Estimates, from a fitted model

# ML-estimated band gap [eV]; ML-estimated Debye temperature [kelvins]; ML-estimated heat of formation [eV atom⁻¹]
ScGa3S5.9O0.1, 2.66 310 -1.27
Sr2KNb3O10, 3.36 440 -3.05
P21/c Zr0.75Hf0.25O2, 5.13 540 -3.84
V1.8P0.2Ge2O9, 2.85 450 -2.13
Na3Ca3BSb1.6P2.4, 1.54 290 -0.78
Ba₃N₀.₉₂O₀.₀₆As₀.₉₇P₀.₀₃, 1.05 170 -1.04
Pr₂MgIr₀.₉₅Pb₀.₀₅O₆, 0.71 400 -2.77
Nb₃CsS₂O₁₂, 3.45 330 -2.26
SrDyCsTe3, 2.29 160 -1.68
EuAl₀.₀₂Bi₁.₉₈ClO₄, 2.11 260 -2.09
CeSO, 2.15 350 -3.02
Li₀.₈Na₀.₂C₂O₂, 3.40 400 -1.17
Na₂.₉₇Ag₀.₀₃MoCl₆, 2.92 210 -1.73
Al₂BaSiO₃N₂, 5.05 540 -2.59
Nd₂Ge₃O₉, 4.80 410 -2.70
Tl₂CeSb₂S₇, 1.54 180 -0.71
HfS₁.₇₈Te₀.₂₂ (P-3m1, #164), 1.17 220 -1.68
Cu₀.₅GePb₁.₇₅S₃.₇₅F₀.₂₅, 1.69 210 -0.56
Sb₂S₂.₉₇Se₀.₀₃, 1.68 210 -0.29
Sb₀.₈₁Bi₀.₁₉SI (Pnma, #62), 1.73 150 -0.34
Er₀.₆Tb₃.₄GaSbS₉, 2.13 280 -1.73
LiNb0.35Sb0.65O3, 3.86 530 -2.22
CsTi₁.₂₁W₀.₇₉O₆, 3.18 350 -2.69
LiGdSe₁.₇₅O₀.₂₅, 2.68 250 -2.06
Dy₃In₀.₁Ga₀.₉S₆, 2.77 290 -1.97
Hg₃PS₄Cl, 2.64 160 -0.39
Al₃Ag₃K₂S₇, 3.02 240 -1.08
ZnI, 3.38 140 -0.62
NiCoAl₂S₅, 1.21 360 -0.95
In₂AuO₃Se, 1.51 230 -1.22
Mn₀.₆₈Zn₀.₃₂CN₂, 3.68 390 -0.17
K₀.₆Na₀.₄MnPO₄, 5.09 460 -2.53